A machine-learned model estimated all of the following values to approximate the stated functional; they are not calculations or measurements. Some random noise has been added.

Estimated binding energy (positive if they attract) (between neutral defects) for the complex formed by a Li atom occupying a Ge lattice site and a Cu atom occupying a Ge lattice site in zinc blende SiGe (F-43m, cubic, an ordered alloy) (ML-HSE06): 0.6 eV.
Based on ML-HSE06, the binding energy (positive if they attract) (between neutral defects) for a substitutional S impurity at the Si site paired with a substitutional B impurity at the Si site (S_Si–B_Si) in zinc blende Si₀.₅Ge₀.₅ (ordered alloy phase) is estimated at 1.0 eV.
Within the ML-HSE06 approximation, the pairing energy for neutral defects (energy cost of separating the pair) for a H interstitial defect next to a substitutional Cu atom in Ge takes the value 1.6 eV.
Density functional theory with ML-HSE06 puts the complex binding energy (neutral defects, > 0 is attractive) for O at a substitutional site next to the Au interstitial in diamond cubic Si (Fd-3m) at 2.3 eV.
The binding energy E$_b$ for neutral pair from neutral constituents (energy released on pairing) that ML-HSE06 assigns to La on Ge's site next to interstitial Co in zinc-blende SiGe (F-43m, an ordered alloy) is 2.7 eV.
If you need the E_bind (isolated defects minus complex) for neutral pair from neutral constituents for H on Ge's site next to Sr on Ge's site in diamond-cubic Ge (Fd-3m), ML-HSE06 gives 2.7 eV.
Modelling a platinum–hafnium defect pair (Pt_i–Hf_Ge) in Ge with ML-HSE06, one finds that the pair binding energy for neutral defects (> 0 is attractive) is 2.38 eV.
For an extra hydrogen atom between lattice sites added to a complex of one vacancy and two Te on adjoining lattice sites in diamond cubic Si (Fd-3m) (remark: all defects neutral), ML-HSE06 gives the interstitial-to-cluster binding energy as about 2.3 eV.
Evaluating the interstitial trapping energy for α-Ge containing a single molybdenum interstitial attached to a single C4V defect (remark: all defects neutral) with ML-HSE06 gives about 4.6 eV.
The value we adopt for the ML-HSE06 complex binding energy (neutral pair from neutral constituents, isolated defects minus complex) of the Pt<sub>Si</sub>–Bi<sub>Si</sub> center in zinc blende SiGe (F-43m, ordered alloy phase) is about 1.1 eV.
The total binding energy that ML-HSE06 assigns to a vacancy decorated with two P and one Mg on adjacent substitutional sites in diamond cubic Si (Fd-3m) (remark: all defects neutral) is 5.9 eV.
The table lists the ML-HSE06 cumulative binding energy for a single ZnAs3V defect in Ge (remark: all defects neutral) as 6.0 eV.
The binding energy E_b (> 0 is attractive) for neutral pair from neutral constituents for the Sc-N pair (Sc_Si–Nᵢ) in zincblende Si₀.₅Ge₀.₅ (ordered alloy phase), according to ML-HSE06, is 1.7 eV.
This section concerns a N_i-Zn_i pair in zinc-blende SiGe (ordered alloy structure), whose complex binding energy (energy cost of separating the pair) for neutral pair from neutral constituents in ML-HSE06 is 1.9 eV.
